Surrogate-model predictions

ML-r2SCAN+rVV10 predicts that a cubic RbF(100)/matlockite-type PbBrF(001) stack has a work of separation per unit area of 0.16 J m⁻².
ML-r2SCAN+rVV10 predicts that a bcc Mo(111)/L12 CuAu<sub>3</sub>(100) stack has a work of separation per unit area of 3.84 J m⁻².
ML-r2SCAN+rVV10 gives a hexagonal ScTe(10-11)/cubic TiN(100) stack a work of separation per unit area of 1.05 J m⁻².
ML-r2SCAN+rVV10 predicts that a trigonal Ag<sub>2</sub>F(10-10)/rhombohedral PdCoO<sub>2</sub>(01-12) stack has a work of separation per unit area of 1.43 J m⁻².